Surrogate-model predictions

Ta5B6 (010) covered by ScAl3 (110)
functional: estimated r2SCAN+rVV10
work of separation: 3.6 J/m2

LaSn3 (100) covered by TaTe2 (20-1)
functional: estimated r2SCAN+rVV10
work of separation: 1.1 J/m2

Pnma NiSi(111) on Cmcm SrSn(010)
functional: estimated r2SCAN+rVV10
work of separation: 1.7 J/m2

SrTiO3 (100) covered by ZnIn2Se4 (001)
functional: estimated r2SCAN+rVV10
work of separation: 1 J/m2

I4/mmm Pa(110) on Fm-3m Cu(111)
functional: estimated r2SCAN+rVV10
work of separation: 3.6 J/m2

Nb3S4 (10-10) covered by NiAl (110)
functional: estimated r2SCAN+rVV10
work of separation: 1.5 J/m2

Fm-3m PaAs(100) on Pm-3n V3Sn(100)
functional: estimated r2SCAN+rVV10
work of separation: 2.4 J/m2

ZrNi3 (10-10) covered by FeCo (110)
functional: estimated r2SCAN+rVV10
work of separation: 4.3 J/m2

film of Ni (111) on baddeleyite-type ZrO2 (−111)
functional: estimated r2SCAN+rVV10
remark: this method failed a lab check: a work of adhesion's change between two substrates
work of separation: 1.5 J/m2

P63/mmc TaS2(0001) on I4/mmm Pa(110)
functional: estimated r2SCAN+rVV10
work of separation: 2.9 J/m2

cubic C (100) covered by ZnAs2 (100)
functional: estimated r2SCAN+rVV10
work of separation: 2.1 J/m2

Ti3SiC2 (0001) covered by InTe (111)
functional: estimated r2SCAN+rVV10
work of separation: 2.8 J/m2

Ge2ON2 (100) covered by HfTe2 (0001)
functional: estimated r2SCAN+rVV10
remark: this method failed a lab check: work of separation
work of separation: 0.4 J/m2

Im-3m W(100) on Pm-3n V3Sn(100)
functional: estimated r2SCAN+rVV10
work of separation: 5.8 J/m2

NaI (100) covered by HoTe (100)
functional: estimated r2SCAN+rVV10
remark: this method failed a lab check: work of separation
work of separation: 0.5 J/m2

Cmcm TaB(111) on P63/mmc MnTe(0001)
functional: estimated r2SCAN+rVV10
remark: this method failed a lab check: work of separation
work of separation: 1.4 J/m2

P63/mmc Tl(10-11) on P63/mmc BN(0001)
functional: estimated r2SCAN+rVV10
remark: this method failed a lab check: work of separation
work of separation: 0.4 J/m2

Co2B (101) covered by Ti6O (10-10)
functional: estimated r2SCAN+rVV10
work of separation: 4.9 J/m2

FeNi3 (111) covered by Mo (111)
functional: estimated r2SCAN+rVV10
work of separation: 4.5 J/m2

BaZnOS (010) covered by TiAlN2 (110) [rock salt (100)]
functional: estimated r2SCAN+rVV10
remark: this method failed a lab check: work of separation
work of separation: 0.6 J/m2

AgMg(110) on NbSi2(0001) (C40 structure)
functional: estimated r2SCAN+rVV10
remark: this method has passed no lab check, and failed one on pairs that react
work of separation: 2.3 J/m2

FePt (101) covered by YGe (001)
functional: estimated r2SCAN+rVV10
work of separation: 2.6 J/m2

tetragonal YSi2 (101) covered by Nb (110)
functional: estimated r2SCAN+rVV10
work of separation: 3.4 J/m2

Ti6Ge5 (110) covered by Co2B (101)
functional: estimated r2SCAN+rVV10
work of separation: 3.9 J/m2